Estimates for ideal, clean interfaces

{"formula": "Fm-3m Co2FeGa(100) on Pm-3m HfRu(100)", "xc": "ML-estimated r2SCAN+rVV10", "W_sep [J/m^2]": 4.79}
{"formula": "hexagonal K3Bi(0001) with a rhombohedral NaScO2(0001) overlayer", "xc": "ML-estimated r2SCAN+rVV10", "W_sep [J/m^2]": 1.16}
{"formula": "TiSi2-type RuAl2(101) with an orthorhombic ZnSb(100) overlayer", "xc": "ML-estimated r2SCAN+rVV10", "W_sep [J/m^2]": 1.63}
{"formula": "delafossite PtCoO2(0001) with a L10 NbIr(100) overlayer", "xc": "ML-estimated r2SCAN+rVV10", "W_sep [J/m^2]": 6.25}
{"formula": "cubic Co2MnSi(110) with an orthorhombic SrRuO3(100) overlayer", "xc": "ML-estimated r2SCAN+rVV10", "W_sep [J/m^2]": 2.55}
{"formula": "cubic PtAl(110) with an α2-Ti3Al(0001) overlayer", "xc": "ML-estimated r2SCAN+rVV10", "W_sep [J/m^2]": 4.16}
{"formula": "P63/mcm Zr5Si3(0001) on Fm-3m Rh(111)", "xc": "ML-estimated r2SCAN+rVV10", "W_sep [J/m^2]": 4.8}
{"formula": "cubic Rb2S(111) with a cubic ZrIr3(111) overlayer", "xc": "ML-estimated r2SCAN+rVV10", "remark": "this method failed a lab check: work of separation", "W_sep [J/m^2]": 1.1}